YSb3S6 (space group P2_1/m)
functional: ML-r²SCAN+rVV10
remark: without LO-TO splitting
top zone-centre optical mode: 345 cm⁻¹